ordered Ba$_{0.5}$Ca$_{0.5}$MnO$_3$ (space group Fm$\bar{3}$m, No. 225) by ML-r²SCAN+U -> lead of parallel spins over the best other order -52 meV per magnetic atom
NbCoNi$_3$ (space group P4/mmm, No. 123) by ML-r²SCAN -> lead of parallel spins over the best other order -5 meV per magnetic atom
KNaGdLaS4 (space group P-1) by ML-r²SCAN -> lead of parallel spins over the best other order 0 meV per magnetic atom
AgV(PO$_4$)$_2$ (space group P2$_1$/m, No. 11) by ML-r²SCAN -> lead of parallel spins over the best other order -4 meV per magnetic atom